Surrogate-model predictions for known or invented materials (not calculations):

amorphous Ge34Te66 | ML-r²SCAN with HSE06's shift (remark: a learned potential made the glass; this method failed a lab check) | predicted Tauc gap 0.44 eV
melt-quenched amorphous Te₆₉Se₂₇Ge₄ | ML-r²SCAN with HSE06's shift (remark: a learned potential made the glass; this method failed a lab check) | predicted Tauc gap 0.61 eV